crystal	space group	system	method	remark	result
Sr<sub>2</sub>Zn<sub>10</sub>Cu<sub>3</sub>Pt<sub>3</sub>	Pnna	-	ML-DFT-r2SCAN	-	θ<sub>D</sub> 251 K
ZnCdHgTe2S	P1	-	ML-r²SCAN+rVV10	-	vibrational free energy F<sub>vib</sub> at T = 200 K -15.9 meV/atom
Sr<sub>3</sub>Zn<sub>4</sub>Cd<sub>2</sub>O<sub>9</sub>	P-1	-	ML-r²SCAN+rVV10	-	volumetric mass density 5.94 g/cc
YCo<sub>2</sub>RhGe<sub>2</sub>	Imma	-	ML-DFT-r2SCAN	-	absorptive part of the interband relative permittivity at 2 eV 18.8
DyPdZnSi<sub>2</sub>	I-4m2	-	ML-DFT-r2SCAN	-	electronic density of states at the Fermi level N(E<sub>F</sub>) 0.201 per eV per atom
Mn3TeO6	R-3	-	ML-r²SCAN+U	-	energy separation to the next valence band of the same spin 0.010 eV
BaMnGe<sub>2</sub>S<sub>6</sub>	C2/c	-	ML-r²SCAN+rVV10	-	energy separation to the next valence band of the same spin 0.021 eV
CaMg5Ni2	Immm	-	ML-DFT-r2SCAN	-	opaque-surface solar absorptance α<sub>sol</sub> 26.9 %
Hg<sub>2</sub>Cd<sub>2</sub>TeSe<sub>3</sub>	C2	-	ML-r²SCAN+rVV10	-	elastic stiffness C66 17.2 GPa
AlMoSbO6	P42nm	at 300 K	ML-r²SCAN+U	-	median heat-carrier lifetime 14.0 ps
cubic Sr<sub>2</sub>CrSbO<sub>6</sub>	-	-	ML-r²SCAN+U	-	estimated lowest direct bandgap 2.16 eV
Sr8P5Cl	I-4	-	ML-r²SCAN+rVV10	-	cohesive energy 3.93 eV per atom
C6H7ClO3	P21	-	ML-r²SCAN+rVV10 shifted to the HSE06 gap	-	ν<sub>d</sub> 32.1
WLa<sub>2</sub>Cu<sub>3</sub>	P4/mmm	-	ML-DFT-r2SCAN	-	minimum principal-axis bare plasma energy ħω_p,min 2.84 eV
Ca5Ga2As6	Pbam	Ge on As's site, in the growth that favours it most	ML-r²SCAN with HSE06 band edges	further charges may be stable	formation energy in the +1 charge state with the Fermi level at the valence band maximum 1.00 eV
C18H18O2	P-1	-	ML-r²SCAN+rVV10 shifted to the HSE06 gap	-	lowest photon energy with direct absorption coefficient α<sub>dir</sub> ≥ 1 μm⁻¹ 3.80 eV